Surrogate-model predictions for known or invented materials

According to ML-PBEsol, the (110) surface of YZn2Sn (P4/mmm) has a work function Φ of 3.85 eV.

At the ML-r2SCAN+rVV10 with HSE06 band edges level, monolayer ZrS2 on RuAl(110) (remark: this method failed a lab check) shows an n-type Schottky barrier of 0.57 eV.

According to ML-r2SCAN, MnCuSi2 (P21) has a modulus of rigidity of 92 GPa.

According to ML-r2SCAN, the (1110) surface of CsFeBi4Ge (I-4m2) has a surface energy per unit area of 0.22 J/m².

According to ML-r2SCAN, K2ScMoO4(VO4) (Ibca) has an E_f of -2.69 eV per atom.

According to ML-r2SCAN+rVV10, Al3Sc (111)/rock salt-structured ZrN (110) (remark: this method failed a lab check) has an interface separation energy of 2.80 J/m².

At the ML model of a dielectric-dependent hybrid + SOC level, K0.5Ag0.5TaO3/Ba0.5Sr0.5Zr0.25Ti0.75O3 on a (001) SrTiO3 substrate (remark: this method failed a lab check) shows a conduction band discontinuity ΔE_c (positive if higher in Ba0.5Sr0.5Zr0.25Ti0.75O3) of -0.16 eV.

According to ML-r2SCAN, CaAg2GeTe4 (I-42m) has a r2SCAN high-frequency relative permittivity of 8.7.